Properties predicted by machine learning for materials that may not exist (not calculations):

tetragonal BaTe2(101) contacted by B2 PrMg(111) by ML-r2SCAN+rVV10 with HSE06 band edges (remark: this method failed a lab check; 4f levels left out) => φ_Bn 0.45 eV
amorphous Co–Te (55 at.% Co and 45 at.% Te) by ML-r²SCAN (remark: a learned potential made the glass) => zero-frequency dielectric constant 19.3
monoclinic Ba2ZnO3(010) contacted by fcc Cu(110) by ML-r2SCAN+rVV10 with HSE06 band edges (remark: this method failed a lab check) => φ_Bn 2.20 eV
amorphous Si57Mg43 oxynitride with 32% N by ML-r2SCAN+rVV10 (remark: a learned potential made the glass) => density (d) 2.85 g cm⁻³
crystalline MoAlN2 on amorphous HfSiO4 with 7 O/nm² between them by ML-r²SCAN (remark: a learned potential made the glass) => unrelaxed work of separation 2.66 J/m²
amorphous ZnTaOx (Zn:Ta = 58:42) by ML-r2SCAN+rVV10 (remark: a learned potential made the glass) => formation energy E_f -2.41 eV per atom
ZnGa2Te2Se2 in P1, No. 1 by ML-r2SCAN+rVV10 => effective mass (holes) 0.49 m_0
PbFCl-type BaHCl(001)/rock-salt LiI(110) by ML-r2SCAN+rVV10 with HSE06 band edges => valence band lineup (BaHCl measured from LiI) -0.42 eV